Estimates from a network trained on simulations (not simulated directly):

According to ML-r2SCAN+rVV10 shifted to the HSE06 gap, Fr2ScVGaCl12 (space group R-3) has a birefringence Δn at 589 nm of 0.032. At the ML-DFT (r2SCAN) level, Hf2Cr3Sn (space group R-3m) shows a plasma frequency along the direction where it is lowest of 1.84 eV. According to ML-DFT (r2SCAN), Sr6Ca2AgGe3N4 (space group P4/mmm) has a spectral extent of optical hyperbolicity of 0.495 eV. At the ML-HSE06 with spin–orbit coupling level, the indium arsenide–AlP0.1875Sb0.8125 heterointerface, (001) orientation, at the in-plane lattice constant of In0.875Al0.125As shows an estimated bandgap of AlP0.1875Sb0.8125 of 1.35 eV.